crystal; symmetry; system; functional; remark; result
K4Hf4AsP3Se4; R3m; -; ML-r2SCAN meta-GGA; -; isotopically pure average lattice thermal conductivity at 300 K (r2SCAN, BTE) 3.10 W m-1 K-1
Cu(100)/single-layer SnO; -; -; ML-r²SCAN+rVV10; -; work of adhesion W_adh for rigid separation 1.24 J m-2
TcC4H6S4; No. 12; -; ML-r²SCAN+rVV10; -; mh* 6.2 mₑ
C16H16F3NO4; No. 2; -; ML-HSE06 hybrid DFT; -; predicted band gap Eg 4.00 eV
Ga8Sb7N; F-43m; neutral N vacancy, N-rich; ML-r2SCAN meta-GGA; -; E_f 1.12 eV
I4mm Pb2ZrTiO6(100) [perovskite (110)] on Fm-3m PbS(100); -; -; ML-r²SCAN+rVV10 with HSE06 band edges; -; valence-band edge of Pb2ZrTiO6 above that of PbS -1.97 eV
K2AuH3; No. 15; gold vacancy diffusion, ion charge: 2, path: the easiest; ML-r²SCAN+rVV10 on a learned potential's paths; -; Em 1.07 eV
Zr9Mn4Zn51Ru5; No. 59; -; ML-r2SCAN meta-GGA; -; intraband plasma frequency 2.07 eV
YGe2RuF14; No. 1; (011) facet; ML-r²SCAN+rVV10; -; E_surf 0.46 J m-2
Rb2ZnSnTe4; No. 82; zinc on the rubidium site (ZnRb); ML-r²SCAN+rVV10 with HSE06 band edges; further charges may be stable; (0/1+) donor level above the valence band 0.83 eV
SrLi6LaAg3Se7; No. 2; missing selenium atom (VSe); ML-r²SCAN+rVV10 with HSE06 band edges; further charges may be stable; (0/1+) donor level above the valence band 1.13 eV
Ba4BeSiAg2As2Se5; P-1; -; ML-r²SCAN+rVV10; -; bulk modulus 45.2 GPa